Estimates from a network trained on simulations for possibly hypothetical materials.

[ML-r2SCAN+rVV10] InSnBr (R-3m): heat of formation = -0.44 eV/atom
[ML-r2SCAN+rVV10 with HSE06 band edges] GaTe monolayer in contact with ZrC(100) (remark: this method failed a lab check): electron barrier height = 0.49 eV